Estimated by a model fitted to DFT

Fm-3m Li2Se(110)/I-42d CuGaS2(110) by ML-estimated r2SCAN+rVV10 -> W_sep 0.6 J/m²
R-3m CuRhO2(10-14) on Fm-3m NaF(100) by ML-estimated r2SCAN+rVV10 -> W_sep 0.3 J/m²
Sr(111) in contact with TaN-ended TaN(11−21) (ε-TaN type) by ML-estimated r2SCAN+rVV10 (remark: this method has passed no lab check, and failed one on pairs that react) -> W_sep 2 J/m²
Pnma Rb2ZnCl4(010)/R-3m RbYS2(10-14) by ML-estimated r2SCAN+rVV10 -> W_sep 0.3 J/m²
Cmcm YGe(001)/P-4m2 Si3Ge(210) [diamond structure (310)] by ML-estimated r2SCAN+rVV10 (remark: this method failed a lab check: work of separation) -> W_sep 2 J/m²
Pm-3m YbIn(111)/P4/mmm TaRu(101) by ML-estimated r2SCAN+rVV10 -> W_sep 3 J/m²
Fd-3m PrPt2(100) on Fm-3m ErAs(100) by ML-estimated r2SCAN+rVV10 -> W_sep 2 J/m²
P-3m1 Ni2In3(01-11)/Pm-3m BaSnO3(110) by ML-estimated r2SCAN+rVV10 (remark: this method failed a lab check: work of separation) -> W_sep 1.2 J/m²
Zr(0001) in contact with orthorhombic perovskite-type LaGaO3(010) by ML-estimated r2SCAN+rVV10 (remark: this method failed a lab check: a work of adhesion's change between two substrates) -> W_sep 3.8 J/m²
P63mc MoN(11-20)/P63/mmc Zn(0001) by ML-estimated r2SCAN+rVV10 -> W_sep 2.3 J/m²
P63/mmc Mg(10-10)/Pnma Ca2Sn(001) by ML-estimated r2SCAN+rVV10 (remark: this method failed a lab check: work of separation) -> W_sep 1.1 J/m²
P4/nmm CaHCl(001)/F-43m ZnS(100) by ML-estimated r2SCAN+rVV10 -> W_sep 0.5 J/m²
Im-3m Fe(110)/R-3m Sb(0001) by ML-estimated r2SCAN+rVV10 -> W_sep 1.7 J/m²
Fm-3m Pd(100)/P63cm GdInO3(10-10) by ML-estimated r2SCAN+rVV10 (remark: this method failed a lab check: work of separation) -> W_sep 2 J/m²
Pm-3m SrMg(110)/I41md NbP(103) by ML-estimated r2SCAN+rVV10 -> W_sep 2.1 J/m²
I-42d CuGaSe2(101)/F-43m InP(110) by ML-estimated r2SCAN+rVV10 -> W_sep 0.9 J/m²
Cd(0001) in contact with FeB-type ZrSi(111) by ML-estimated r2SCAN+rVV10 (remark: this method has passed no lab check, and failed one on pairs that react) -> W_sep 1.6 J/m²
Fm-3m Cu(100)/P63/mmc Ti2AlC(0001) by ML-estimated r2SCAN+rVV10 -> W_sep 4.3 J/m²
Im-3m Cs(110)/P63/mmc Sr(10-11) by ML-estimated r2SCAN+rVV10 -> W_sep 0.3 J/m²
I41md NbAs(101)/Pnma Co2Si(100) by ML-estimated r2SCAN+rVV10 -> W_sep 4 J/m²
Im-3m V(110)/P6/mmm YSi2(10-11) by ML-estimated r2SCAN+rVV10 -> W_sep 3.6 J/m²
P63/mmc Mg(10-11) on P63/mmc NiSb(0001) by ML-estimated r2SCAN+rVV10 -> W_sep 2.4 J/m²
Fm-3m Ir(100)/F-43m GaAs(111)B by ML-estimated r2SCAN+rVV10 (remark: this method failed a lab check: work of separation) -> W_sep 3.6 J/m²
Pm-3m Pd3Sn(100)/P-1 Nb2Se9(001) by ML-estimated r2SCAN+rVV10 (remark: this method failed a lab check: work of separation) -> W_sep 1.8 J/m²